Machine-learning estimates, not calculations

Calculations on Pm-3m SrMg(100) on Fd-3m MgCu2(111) with ML-estimated r2SCAN+rVV10 yield a W$_{sep}$ of 2.39 J m-2. With ML-estimated r2SCAN+rVV10, we obtain for Pm-3m LaPd3(100) on I-42d ZnSnP2(110) (remark: this method failed a lab check: work of separation) a W$_{sep}$ of 2.34 J m-2. Calculations on hexagonal CrSb(10-10) on delafossite PtCoO$_{2}$(01-12) with ML-estimated r2SCAN+rVV10 yield a W$_{sep}$ of 2.1 J m-2. With ML-estimated r2SCAN+rVV10, we obtain for cubic GaN(110) on rhombohedral CaCN$_{2}$(01-12) a W$_{sep}$ of 0.95 J m-2. Calculations on cubic V$_{3}$Sb(111) on rhombohedral BaSiF$_{6}$(11-20) with ML-estimated r2SCAN+rVV10 (remark: this method failed a lab check: work of separation) yield a W$_{sep}$ of 0.71 J m-2. With ML-estimated r2SCAN+rVV10, we obtain for R-3m Ba3V2O8(01-15) on I-42d CuAlTe2(103) a W$_{sep}$ of 0.89 J m-2. With ML-estimated r2SCAN+rVV10, we obtain for trigonal Ta$_{2}$C(0001) on cubic NaF(100) (remark: this method failed a lab check: work of separation) a W$_{sep}$ of 0.42 J m-2. With ML-estimated r2SCAN+rVV10, we obtain for α-Co$_{2}$Si(001) on monoclinic Nb$_{2}$O$_{5}$(100) (remark: this method failed a lab check: work of separation) a W$_{sep}$ of 1.54 J m-2. With ML-estimated r2SCAN+rVV10, we obtain for orthorhombic Cu$_{3}$Sn(100) on cubic YIr$_{2}$(111) a W$_{sep}$ of 3.28 J m-2. Calculations on Fm-3m Pt(110) on Pmn21 AgCd2GaS4(100) with ML-estimated r2SCAN+rVV10 (remark: this method failed a lab check: work of separation) yield a W$_{sep}$ of 2.1 J m-2. Calculations on R-3m PtCoO2(0001) on Imm2 Cu2SnTe3(121) with ML-estimated r2SCAN+rVV10 yield a W$_{sep}$ of 3.39 J m-2. With ML-estimated r2SCAN+rVV10, we obtain for a K(110)/FeB-structured ZrSi(111) stack (remark: this method has passed no lab check, and failed one on pairs that react) a W$_{sep}$ of 0.93 J m-2.